Machine-learning estimates, not calculations

Calculations on the 1NN complex of one Sc atom in place of a host Mo atom with the F_i defect in molybdenite (MoS2) (P63/mmc) with ML-HSE06 yield a binding energy with the Fermi level at the valence band's top of 0.41 eV.
With surrogate HSE06, we obtain for the nearest-neighbour pair of a single As atom replacing O and Ga at a site normally held by Ce in ceria (CeO2) (Fm-3m) a reaction energy gain for As_O(+3) + Ga_Ce(-1) → As_O–Ga_Ce(+2) of 2.56 eV.
With ML-predicted HSE06, we obtain for Mg at a Cu site next to a Fe atom at an interstitial site in cuprite Cu2O (remark: shallow levels aren't counted) a E_C − ε(+1/0) of 0.48 eV.
With surrogate HSE06, we obtain for a nearest-neighbor pair of Sc at a Si site and Au substituting for Si in 4H-SiC a binding energy in the neutral charge state of 0.5 eV.
Calculations on diffusing Ni interstitials with charge +2 in SrTiO3 (I4/mcm) (tetragonal) with ML-estimated r2SCAN yield a migration energy of 2.06 eV.
Calculations on Mo on Ge's site next to Sr on Ge's site in rutile GeO2 with surrogate HSE06 (remark: shallow levels aren't counted) yield a transition level above valence band (+1/0) of 0.74 eV.
Calculations on a complex of fluorine at an arsenic site and substitutional sodium on the aluminum sublattice in zinc-blende AlAs with ML-predicted HSE06 (remark: shallow levels aren't counted) yield a CBM-referenced depth of ε(+1/0) of 1.96 eV.
Calculations on the Cd_N–V_N complex in TaN (P-6m2) (WC-type) with surrogate r2SCAN yield a kinetic barrier to long-range diffusion of 4.26 eV.
With estimated HSE06, we obtain for a complex of tellurium at a nitrogen site and a Cr_i interstitial in wurtzite AlN a binding energy (positive if they attract) (Te_N(+1) + Cr_i(+1) → Te_N–Cr_i(+2)) of -0.18 eV.
With surrogate HSE06, we obtain for In at a substitutional site complexed with a vanadium interstitial defect in diamond cubic Si (#227) a binding energy of the complex (Fermi energy at mid-gap, > 0 is attractive) of 0.98 eV.
With ML-HSE06, we obtain for F on the O site next to a Ga_O substitution in monoclinic ZrO2 (P21/c) (remark: shallow levels aren't counted) a +4/+2 ionization level above the VBM of 2.56 eV.
Calculations on the nearest-neighbour configuration of a vacant P site and the F-on-P substitution in zinc-blende InP with surrogate HSE06 (remark: shallow levels aren't counted) yield a thermodynamic +2/+1 level above the valence band of 0.49 eV.